Values estimated by a neural network for real and hypothetical materials.

Formula & Space group & System & Functional & Remark & Result \\
\hline
Li2CrBi & P4/mmm & - & ML-r²SCAN & - & B0 41.1 GPa \\
Li in Al at 400 K & - & - & ML-r²SCAN & - & free energy of grain boundary segregation -0.24 eV \\
Zr3Sn/a-ZrO2 & - & - & ML-r²SCAN & a learned potential made the glass & ideal work of separation with unrelaxed surfaces 3.20 J m-2 \\
AlRuSi2P5 & P1 & nickel atom occupying a silicon lattice site, at the chemical potential limit most favorable to the defect & ML-r2SCAN with HSE06 band edges & further charges may be stable & formation energy (EF = Eg/2) 2.12 eV \\
PuHf3Pa3O12 & R3 & Pa and Pu on each other's sites, charge: 0 & ML-r²SCAN & - & close anti-site pair energy 0.25 eV \\
Fe3Ir/a-SiO2 & - & - & ML-r²SCAN & a learned potential made the glass; this method failed a lab check & effective work function 4.34 eV \\
Zr5C3As2 & Cmmm & - & ML-GGA-PBEsol & - & shear modulus μ 112 GPa \\
Nd2Na2P3(112) slab & Cmcm & - & ML-r²SCAN & - & surface formation energy 0.70 J m-2 \\
Cmc2_1 SrBi2Ta2O9(110) covered by I4/mmm Sr2TiO4(001) & - & - & ML-r2SCAN+rVV10 with HSE06 band edges & - & hole barrier from Sr2TiO4 into SrBi2Ta2O9 0.50 eV \\
vanadyl phosphate (VO(PO4)) & Cc & - & ML-r²SCAN & - & B0 54 GPa \\
BiAl0.75Sc0.25O3–CaHf0.25Sn0.75O3 heterointerface, (001) orientation, at the in-plane lattice constant of SrZr0.75Ge0.25O3 & - & - & an ML model of a dielectric-dependent hybrid with spin–orbit coupling & this method failed a lab check & electron barrier from BiAl0.75Sc0.25O3 into CaHf0.25Sn0.75O3 1.18 eV \\
TaTlO3(103) slab & P4_12_12 & - & ML-r²SCAN & - & E_vac − E_VBM 5.91 eV \\